# Machine-learning estimates for possibly hypothetical materials

Eu1 Ge2 O7 Sc1 in #5; ML-r²SCAN; electronic permittivity 3.78
Al2NiSn2 in C2/m, (20-1) surface; ML-r²SCAN; surface energy 0.63 J/m2
RhPb2 on Ge(001); ML-r2SCAN with HSE06 band edges (remark: this method failed a lab check); electron barrier 0.65 eV
Co1 F5 Rh1 in #2; ML-r2SCAN and HSE06; electronic permittivity 2.81